Estimates from a network trained on simulations for known or invented materials (not calculations):

According to ML-r²SCAN+rVV10 with HSE06 band edges, O on I's site in Ba3S4I2 [C2/c] (remark: further charges may be stable) has a transition level below conduction band (0/-1) of 2.57 eV.